Learned estimates of DFT results for possibly hypothetical materials (not first-principles results):

Cu3NbTe3S (R3m), (11-20) surface; ML-r2SCAN+rVV10; tensile surface stress averaged over directions: 0.11 N/m
LaPd2SnP (P4/nmm), (101) surface; ML-r2SCAN meta-GGA; tensile surface stress averaged over directions: 1.02 N/m
orthorhombic CrNiO<sub>4</sub> (Cmcm, #63), (010) surface plane; ML-r2SCAN+U; tensile surface stress averaged over directions: -0.13 N/m
Zn2VO3(PO4) (Cm), (010) surface; ML-r2SCAN+U; tensile surface stress averaged over directions: 0.13 N/m
bcc Mo, (211) surface plane; ML-r2SCAN meta-GGA; tensile surface stress averaged over directions: 2.60 N/m
monoclinic SnBa<sub>2</sub>Te<sub>3</sub> (C2/c, #15), (11-2) surface plane; ML-r2SCAN+rVV10; tensile surface stress averaged over directions: 0.26 N/m
orthorhombic Zn<sub>3</sub>Ni<sub>8</sub>Ti (Pmma, #51), (201) surface plane; ML-r2SCAN meta-GGA; tensile surface stress averaged over directions: 2.14 N/m
W2MoIrB3 (Cmcm), (130) surface; ML-r2SCAN meta-GGA; tensile surface stress averaged over directions: 4.76 N/m
Y2BiN (P4/nmm), (100) surface; ML-r2SCAN+rVV10; tensile surface stress averaged over directions: 0.98 N/m
Sc2HfO4S (R-3m), (01-12) surface; ML-r2SCAN meta-GGA; tensile surface stress averaged over directions: 1.67 N/m
orthorhombic Ti<sub>2</sub>O<sub>3</sub> (Pnma, #62), (100) surface plane; ML-r2SCAN+U; tensile surface stress averaged over directions: 1.13 N/m
W2Mo5 (R-3m), (0001) surface; ML-r2SCAN meta-GGA; tensile surface stress averaged over directions: 2.39 N/m
Sr2CrSnO6 (P4/mmm), (101) surface; ML-r2SCAN+U; tensile surface stress averaged over directions: -0.23 N/m
hexagonal CaSiTeO<sub>6</sub> (P6<sub>3</sub>22, #182), (11-22) surface plane; ML-r2SCAN meta-GGA; tensile surface stress averaged over directions: 0.91 N/m
Ni5In3 (Pbam), (010) surface; ML-r2SCAN meta-GGA; tensile surface stress averaged over directions: 2.41 N/m
face-centered cubic Au, (100) surface plane; ML-r2SCAN meta-GGA; tensile surface stress averaged over directions: 2.04 N/m
tetragonal ordered ZnTe<sub>0.125</sub>Se<sub>0.875</sub> (P-4m2, #115), (114) surface plane; ML-r2SCAN meta-GGA; tensile surface stress averaged over directions: 0.30 N/m
tetragonal Zr<sub>3</sub>Te (P4<sub>2</sub>/n, #86), (001) surface plane; ML-r2SCAN meta-GGA; tensile surface stress averaged over directions: 1.39 N/m
hexagonal Bi<sub>5</sub>TiLa<sub>3</sub> (P6<sub>3</sub>/mcm, #193), (10-12) surface plane; ML-r2SCAN+rVV10; tensile surface stress averaged over directions: 0.64 N/m
orthorhombic Mn<sub>6</sub>Ca<sub>2</sub>SrAs<sub>8</sub> (Fdd2, #43), (010) surface plane; ML-r2SCAN+rVV10; tensile surface stress averaged over directions: 0.46 N/m
orthorhombic LiNaS (Pnma, #62), (101) surface plane; ML-r2SCAN meta-GGA; tensile surface stress averaged over directions: 0.11 N/m
Sc3IrPd2 (Cmmm), (101) surface; ML-r2SCAN meta-GGA; tensile surface stress averaged over directions: 1.70 N/m
orthorhombic Pd<sub>2</sub>Li<sub>4</sub>H (Cmmm, #65), (201) surface plane; ML-r2SCAN meta-GGA; tensile surface stress averaged over directions: 0.50 N/m
trigonal IrPtBa<sub>2</sub>O<sub>6</sub> (P-3m1, #164), (02-21) surface plane; ML-r2SCAN meta-GGA; tensile surface stress averaged over directions: 0.34 N/m